Surrogate-model predictions for real and hypothetical materials

Task: estimate the ML-DFT (r2SCAN) result for SrPCuS<sub>3</sub> in P2<sub>1</sub>/m, monoclinic (remark: without LO-TO splitting).
Answer: highest Γ-point phonon frequency 470 cm^-1

Q: What does ML-DFT (r2SCAN) give for Al3Ga9SiNi2Rh2 in C2?
A: The formation energy is -0.37 eV/atom.

Q: What does ML-DFT (r2SCAN) give for a neutral Si vacancy in BaAu4Al8Si in I4/mmm (Si-rich)?
A: The formation energy is 1.97 eV.

Q: What does ML-DD-RSH-CAM give for Re<sub>Mo</sub> in Sn<sub>2</sub>MoO<sub>7</sub> in P2<sub>1</sub>/c, monoclinic (remark: further charges may be stable)?
A: The (+/0) level relative to the valence band maximum is 2.89 eV.